Estimated by a model fitted to DFT

Calculations on a TaB(010)/Ti4O5(001) junction with ML-r2SCAN+rVV10 yield a work of separation of 3.56 J/m².
With ML-r2SCAN+rVV10, we obtain for a GaAs(100)/Ba2ZrO4(001) junction a work of separation of 1.07 J/m².
With ML-r2SCAN+rVV10, we obtain for I4/mcm Mo2B(001) on I-42m Cu2CdSnS4(001) (remark: this method failed a lab check: work of separation) a work of separation of 3.19 J/m².
With ML-r2SCAN+rVV10, we obtain for I4/mcm Mo5Si3(110) on Cmcm FeAl6(111) a work of separation of 3.39 J/m².
Calculations on a CoGa3(111)/Mo(111) junction with ML-r2SCAN+rVV10 yield a work of separation of 3.86 J/m².
With ML-r2SCAN+rVV10, we obtain for P21/c MoO2(010) on I4/mcm Mo5Si3(101) a work of separation of 2.49 J/m².
Calculations on Pd(001)/rock salt-type TaN(110) with ML-r2SCAN+rVV10 (remark: this method has passed no lab check, and failed one on pairs that react) yield a work of separation of 4.06 J/m².
Calculations on Pm-3m Fe4N(111) on Pm-3m SrHg(100) with ML-r2SCAN+rVV10 yield a work of separation of 2.18 J/m².